Machine-learning estimates, not calculations

We ran ML-estimated r2SCAN+rVV10 on the YIr2(110) (Fd-3m)/ScSi(010) (Cmcm) interface and found that its work of separation is 3.93 J/m².